Values estimated by a neural network for real and hypothetical materials (not calculations):

Compound & Symmetry & Functional & Pugh's ratio B/G \\
\hline
triclinic N$_{7}$H$_{4}$O$_{2}$ClF & P$\bar{1}$, #2 & ML-r²SCAN+rVV10 & 2.29 \\
orthorhombic La-Fe-Ni-Pd compound La$_{2}$FeNiPd$_{4}$ & Amm2, #38 & ML-DFT-r2SCAN & 3.41 \\
ZrP2O7 & Fddd & ML-r²SCAN+rVV10 & 2.23 \\
trigonal calcium chromium vanadium phosphide (Ca$_{2}$CrV$_{7}$P$_{3}$) & P3m1, #156 & ML-DFT-r2SCAN & 1.65 \\
monoclinic aluminum tin oxide (Al$_{2}$Sn$_{2}$O$_{7}$) & C2/m, #12 & ML-DFT-r2SCAN & 2.56 \\
orthorhombic strontium gallium nitride (Sr$_{5}$Ga$_{2}$N$_{4}$) & Cmce, #64 & ML-DFT-r2SCAN & 1.67 \\
orthorhombic scandium rhodium germanide (Sc$_{4}$Rh$_{3}$Ge) & Pmmm, #47 & ML-DFT-r2SCAN & 2.78 \\
BaNdAuSeS2 & #6 & ML-r²SCAN+rVV10 & 2.24 \\
cubic copper silicide (CuSi$_{2}$) & Fm$\bar{3}$m, #225 & ML-DFT-r2SCAN & 4.04 \\
orthorhombic thulium calcium boride (TmCaB$_{4}$) & Pbam, #55 & ML-DFT-r2SCAN & 1.073 \\
hexagonal SrAlPO & P6$_{3}$mc, #186 & ML-DFT-r2SCAN & 1.69 \\
trigonal Sr$_{3}$OS$_{2}$ & P$\bar{3}$m1, #164 & ML-r²SCAN+rVV10 & 1.60 \\
Ga2SnSb & I-42d & ML-r²SCAN+rVV10 & 4.56 \\
Y3Ga4Si2 & C2/m & ML-DFT-r2SCAN & 1.34 \\
tetragonal Ba$_{2}$Zn$_{4}$Si$_{12}$B$_{6}$O$_{39}$ & P4/n, #85 & ML-DFT-r2SCAN & 1.76 \\
tetragonal La-Ir-Au compound LaIrAu$_{5}$ & P4/mmm, #123 & ML-DFT-r2SCAN & 4.52 \\
orthorhombic Ti-Pt-Sn compound TiPtSn & Pnma, #62 & ML-DFT-r2SCAN & 3.83 \\
tetragonal GaNi$_{5}$SbP & I4/mmm, #139 & ML-r²SCAN+rVV10 & 2.57 \\
ErIr3B2 & P6/mmm, #191 & ML-DFT-r2SCAN & 1.99 \\
Ba3VCdAg4Ge4 & #123 & ML-DFT-r2SCAN & 2.04 \\
Pu7Ni3Sb7S15 & R-3m & ML-r²SCAN+rVV10 & 2.08 \\
PrRuSi & P4/nmm & ML-DFT-r2SCAN & 1.71 \\
orthorhombic La-Mg-Cu-Ir compound La$_{10}$Mg$_{4}$Cu$_{21}$Ir$_{4}$ & Cmcm, #63 & ML-DFT-r2SCAN & 2.85 \\
In3VFe8 & I-42m & ML-DFT-r2SCAN & 2.35 \\
orthorhombic V-Ni-Ru compound VNi$_{4}$Ru & Cmcm, #63 & ML-DFT-r2SCAN & 2.21 \\
orthorhombic Sc-Ga compound ScGa$_{2}$ & Pbam, #55 & ML-DFT-r2SCAN & 1.59 \\
tetragonal Ir-Pt compound Ir$_{5}$Pt & P4/mmm, #123 & ML-DFT-r2SCAN & 1.81 \\
tetragonal Ta-Zr-Ni compound Ta$_{5}$ZrNi$_{4}$ & P4/mmm, #123 & ML-DFT-r2SCAN & 3.65 \\
Ag2InB & R32 & ML-DFT-r2SCAN & 2.89 \\
orthorhombic gallium cobalt germanide (Ga$_{12}$Co$_{6}$Ge) & C222, #21 & ML-DFT-r2SCAN & 1.94 \\
Mn5Bi4Se & I4/mmm & ML-r²SCAN+rVV10 & 2.15 \\
La2Mg4PdCu & Amm2 & ML-DFT-r2SCAN & 1.97 \\